* Ni3TeO4F4 (space group P2/c, #13): ML-r2SCAN meta-GGA ε_elec from r2SCAN 3.55
* lutetium titanium oxide (Lu2Ti2O7) (space group Fd-3m, #227): ML-HSE06, on the structure from r2SCAN ε∞ (HSE06) 5.02
* Ca3GeO (space group Pm-3m, #221): ML-HSE06 hybrid DFT high-frequency dielectric constant ε∞ 13.4
* Cs3ScB2O6 (space group P21/c, #14): ML-r2SCAN meta-GGA high-frequency dielectric constant ε∞ 2.93
* YAsO4 (space group C2/m, #12): ML-r2SCAN meta-GGA ε_elec from r2SCAN 3.14
* cesium niobium oxide (CsNbO2) (space group R3m, #160): ML-r2SCAN meta-GGA ε_elec from r2SCAN 8.9
* strontium vanadium oxide (Sr2V2O7) (space group P-1, #2): ML-HSE06 hybrid DFT high-frequency dielectric constant ε∞ 3.34
* ReZr2HfSm3O14 (space group P-3m1, #164): ML-HSE06 hybrid DFT high-frequency dielectric constant ε∞ 4.67
* Ca2OS (space group I-42d, #122): ML-HSE06 hybrid DFT high-frequency dielectric constant ε∞ 3.54
* Nb2Ta4Mg3Ra9O27 (space group P-1, #2): ML-HSE06 hybrid DFT high-frequency dielectric constant ε∞ 4.22
* CoAl2Se4 (space group P21/c): ML-r2SCAN meta-GGA ε_elec from r2SCAN 5.89
* RbFrSiF6 (space group R3m, #160): ML-HSE06 hybrid DFT high-frequency dielectric constant ε∞ 1.98
* rubidium iron telluride (RbFeTe2) (space group Immm, #71): ML-HSE06 hybrid DFT high-frequency dielectric constant ε∞ 6.75
* HgLiPO4 (space group P-421m, #113): ML-HSE06 hybrid DFT high-frequency dielectric constant ε∞ 3.12
* ordered Na1.2Li0.8O (space group Fm-3m, #225): ML-r2SCAN and r2SCAN+rVV10 high-frequency dielectric constant ε∞ 2.73
* cesium platinum tungsten oxide (Cs2PtW3O12) (space group R-3m, #166): ML-r2SCAN meta-GGA ε_elec from r2SCAN 5.61
* LaTa2GaTeO11 (space group P-31c): ML-r2SCAN meta-GGA high-frequency dielectric constant ε∞ 4.00
* strontium niobium oxide (SrNb2O6) (space group C2/m, #12): ML-r2SCAN meta-GGA high-frequency dielectric constant ε∞ 3.90
* ScYNa2CO2 (space group R3m, #160): ML-r2SCAN meta-GGA high-frequency dielectric constant ε∞ 6.95
* beryllium fluoride (BeF2) (space group Ia-3d, #230): ML-r2SCAN meta-GGA ε_elec from r2SCAN 1.86
* CoSbO4 (space group Pnna, #52): ML-HSE06 hybrid DFT high-frequency dielectric constant ε∞ 5.15
* barium iron radium fluoride (BaFeRa2F8) (space group P-1, #2): ML-r2SCAN+U and HSE06 high-frequency dielectric constant ε∞ 2.35
* BaMg3Ge2 (space group Pmc21): ML-r2SCAN meta-GGA high-frequency dielectric constant ε∞ 17.8
* Mg3Sc2Si3Se12 (space group Ia-3d): ML-r2SCAN meta-GGA ε_elec from r2SCAN 6.79